non-crystalline Si₀.₇₇Hf₀.₁₄B₀.₀₉O₁.₅₇₁N₀.₂₅₆ was studied in ML-r2SCAN with HSE06's shift (remark: a learned potential made the glass; this method failed a lab check), where its predicted Tauc band gap equals 5.35 eV.
the Y₂Sc₄Te₃Se₁₂(100) surface [Imm2, No. 44] was studied in ML-r2SCAN, where its surface energy γ equals 0.34 J m-2.
In0.6875Ga0.3125As/In0.25Al0.5Ga0.25Sb on Al0.8125Ga0.1875Sb(001) was studied in ML-HSE06 + spin-orbit coupling (remark: this method failed a lab check), where its band offset VBM(In₀.₆₈₇₅Ga₀.₃₁₂₅As) − VBM(In₀.₂₅Al₀.₅Ga₀.₂₅Sb) equals -0.28 eV.
C₂H₆N₂O₂ [P2₁/c, No. 14] was studied in ML-r2SCAN, where its heat of formation equals -0.48 eV atom⁻¹.
a Rh(001)/zinc blende-type SiC(110) stack was studied in ML-r2SCAN+rVV10 (remark: this method failed a lab check), where its work of interfacial separation per unit area equals 4.30 J m-2.
Within ML-r2SCAN+rVV10, Sn(101) grown on P₂Te₃(010) [P2₁/c] (remark: this method failed a lab check) is found to have an interface separation energy of 0.42 J m-2.
Within ML-HSE06, V₂GaCl₅ [C2/c, No. 15] is found to have an optical permittivity ε_opt of 3.68.
Within ML-r2SCAN, KBa₃Ti₂Ta₂O₁₂ [P-4m2, No. 115] is found to have a heat of formation of -3.28 eV atom⁻¹.
CdInGe₂As₄P [I-4, No. 82] was studied in ML-r2SCAN+rVV10, where its heat of formation equals -0.08 eV atom⁻¹.
LaOCl(001) grown on Pt₂Si(112) was studied in ML-r2SCAN+rVV10 (remark: this method failed a lab check), where its interface separation energy equals 0.44 J m-2.
Within ML-r2SCAN+rVV10 with HSE06 band edges, germanium replacing bismuth in vacancy-ordered layered perovskite Cs₃Bi₂Br₉ (in the growth regime where the defect forms most readily) (remark: further charges may be stable) is found to have a defect formation energy at mid-gap of 0.62 eV.
Within ML-r2SCAN+rVV10, RbLuBeSe3 [C2/m] is found to have an effective mass of electrons of 0.53 m0.